ML-HSE06 gives the (201) facet of Na5Au3Hf4O12 in C2/m (from the bulk band edges) an ionization energy of 5.06 eV.
ML-r²SCAN+rVV10 predicts that KBr (100) [Fm-3m] deposited on Tb (10-10) [P6_3/mmc] (remark: this method failed a lab check) has an ideal work of separation (W_sep) of 0.55 J m⁻².
ML-r2SCAN gives the (10-14) facet of Y2OS in R-3m an E_surf of 0.80 J m⁻².
ML-r2SCAN gives Al4SiO8 in C2/m a r2SCAN high-frequency relative permittivity of 2.91.